Machine-learning estimates, not calculations

{"formula": "gallium mononitride (GaN)", "case": "defect pair of Mn on the Ga site and interstitial vanadium", "xc": "estimated hybrid DFT (HSE06)", "binding energy (Mn_Ga⁻ + vanadiumᵢ⁺ -> (Mn_Ga–vanadiumᵢ)⁰, isolated defects minus complex) [eV]": 1.4}
{"formula": "rhombohedral lanthanum aluminium oxide", "sg": "#167", "case": "Zr–Mn defect pair (Zr_Al–Mnᵢ)", "xc": "surrogate hybrid DFT (HSE06)", "binding energy (Zr_Al⁺ + Mnᵢ²⁺ -> (Zr_Al–Mnᵢ)³⁺, isolated defects minus complex) [eV]": -0.17}